- rhombohedral Co5CrPt [R3]: ML-DFT (r2SCAN) degree of transport spin polarisation 27 %
- rhombohedral InMn3Rh2VYb [R3m]: ML-DFT (r2SCAN) degree of transport spin polarisation 29 %